ML estimates for materials that may not exist (not calculations).

a-Ge27As24Te49 (at.%); ML-r2SCAN+rVV10 (remark: a learned potential made the glass); Young's modulus: 23.6 GPa